Surrogate-model predictions

Compound; Symmetry; System; Theory; Result
ordered Hf0.5Zr0.5O2; Pc; defect pair of hafnium-site lithium and an interstitial copper atom, ordered alloy phase; ML-predicted hybrid DFT (HSE06); pairing energy (> 0 is attractive) for Li_{Hf}³⁻ + Cu_{i}²⁺ → (Li_{Hf}-Cu_{i})¹⁻ 2.38 eV
ferroelectric orthorhombic HfO2; -; defect pair of hafnium-site lithium and hafnium-site magnesium; estimated hybrid DFT (HSE06); pairing energy (> 0 is attractive) for Li_{Hf}⁰ + Mg_{Hf}²⁻ → (Li_{Hf}-Mg_{Hf})²⁻ 0.95 eV
4H-SiC; P63mc; Cd on Si's site next to interstitial F; estimated hybrid DFT (HSE06); pairing energy (> 0 is attractive) for Cd_{Si}²⁻ + F_{i}¹⁻ → (Cd_{Si}-F_{i})³⁻ -0.57 eV
CuAu-I ordered In0.5Ga0.5As; P-4m2; defect pair of indium-site barium and indium-site scandium, ordered alloy phase; estimated hybrid DFT (HSE06); pairing energy (> 0 is attractive) for Ba_{In}¹⁺ + Sc_{In}⁰ → (Ba_{In}-Sc_{In})¹⁺ 0.1 eV
Cu2O; Pn-3m; defect pair of copper-site magnesium and copper-site silicon; surrogate hybrid DFT (HSE06); pairing energy (> 0 is attractive) for Mg_{Cu}¹⁺ + Si_{Cu}¹⁺ → (Mg_{Cu}-Si_{Cu})²⁺ -0.23 eV
wurtzite GaN; P6_3mc; defect pair of gallium-site cadmium and gallium-site titanium; estimated hybrid DFT (HSE06); pairing energy (> 0 is attractive) for neutral defects 3.05 eV
InGaZnO4; P2/m; defect pair of gallium-site titanium and gallium-site tungsten, ordered alloy phase; ML-hybrid DFT (HSE06); pairing energy (> 0 is attractive) for EF = Ev + Eg/2 -0.72 eV
diamond-cubic Ge; Fd-3m; defect pair of a bismuth substitutional and an iron substitutional; ML-estimated hybrid DFT (HSE06); pairing energy (> 0 is attractive) for neutral defects 0.22 eV
zinc blende GaAs; -; defect pair of gallium-site indium and gallium-site yttrium; surrogate hybrid DFT (HSE06); pairing energy (> 0 is attractive) for neutral defects -0.03 eV
zinc-blende ZnS; F-43m; Sc on Zn's site next to interstitial C; ML-predicted hybrid DFT (HSE06); pairing energy (> 0 is attractive) for neutral defects 1.88 eV
2H-MoS2; P6_3/mmc; defect pair of molybdenum-site niobium and an interstitial oxygen atom; ML-estimated hybrid DFT (HSE06); pairing energy (> 0 is attractive) for Nb_{Mo}¹⁻ + O_{i}⁰ → (Nb_{Mo}-O_{i})¹⁻ 0.08 eV
C; Fd-3m; defect pair of a tin substitutional and an interstitial lithium atom; ML-hybrid DFT (HSE06); pairing energy (> 0 is attractive) for Sn_{C}⁰ + Li_{i}⁰ → (Sn_{C}-Li_{i})⁰ 1.37 eV
alpha-Al2O3; -; defect pair of aluminum-site hafnium and an interstitial carbon atom; estimated hybrid DFT (HSE06); pairing energy (> 0 is attractive) for EF = Ev + Eg/2 0.91 eV
bixbyite In2O3; -; defect pair of indium-site cadmium and indium-site molybdenum; estimated hybrid DFT (HSE06); pairing energy (> 0 is attractive) for Cd_{In}¹⁻ + Mo_{In}³⁺ → (Cd_{In}-Mo_{In})²⁺ 1.36 eV
monoclinic ZrO2; -; defect pair of zirconium-site lanthanum and a zirconium vacancy; ML-predicted hybrid DFT (HSE06); pairing energy (> 0 is attractive) for La_{Zr}¹⁻ + V_{Zr}⁴⁻ → (La_{Zr}-V_{Zr})⁵⁻ -0.16 eV
wurtzite ZnO; -; defect pair of zinc-site scandium and an oxygen vacancy; ML-predicted hybrid DFT (HSE06); pairing energy (> 0 is attractive) for Sc_{Zn}¹⁺ + V_{O}²⁺ → (Sc_{Zn}-V_{O})³⁺ -1.25 eV
α-SnO; -; defect pair of oxygen-site carbon and an oxygen vacancy; estimated hybrid DFT (HSE06); pairing energy (> 0 is attractive) for C_{O}⁴⁺ + V_{O}⁰ → (C_{O}-V_{O})⁴⁺ 1.01 eV
hexagonal GeO2; -; defect pair of germanium-site aluminum and germanium-site sodium; surrogate hybrid DFT (HSE06); pairing energy (> 0 is attractive) for Al_{Ge}¹⁻ + Na_{Ge}⁰ → (Al_{Ge}-Na_{Ge})¹⁻ 1.21 eV
Si-I; -; defect pair of a nitrogen substitutional and a titanium substitutional; surrogate hybrid DFT (HSE06); pairing energy (> 0 is attractive) for N_{Si}¹⁺ + Ti_{Si}⁰ → (N_{Si}-Ti_{Si})¹⁺ 0.91 eV
HfSiO4; I41/amd; La on Hf's site next to Lu on Si's site; estimated hybrid DFT (HSE06); pairing energy (> 0 is attractive) for n-type limit, EF = Ec -0.28 eV
wurtzite BeO; P6_3mc; defect pair of beryllium-site lanthanum and an interstitial iron atom; estimated hybrid DFT (HSE06); pairing energy (> 0 is attractive) for La_{Be}¹⁻ + Fe_{i}¹⁻ → (La_{Be}-Fe_{i})²⁻ 1.82 eV
cubic Y2O3; Ia-3; defect pair of oxygen-site chlorine and yttrium-site molybdenum; surrogate hybrid DFT (HSE06); pairing energy (> 0 is attractive) for neutral defects 1.33 eV
wurtzite AlN; -; defect pair of aluminum-site gallium and an interstitial hydrogen atom; estimated hybrid DFT (HSE06); pairing energy (> 0 is attractive) for Ga_{Al}⁰ + H_{i}¹⁺ → (Ga_{Al}-H_{i})¹⁺ 0.16 eV
α-quartz SiO2; P3221; Mg on Si's site next to Sc on Si's site; ML-estimated hybrid DFT (HSE06); pairing energy (> 0 is attractive) for p-type limit, EF = Ev 1.71 eV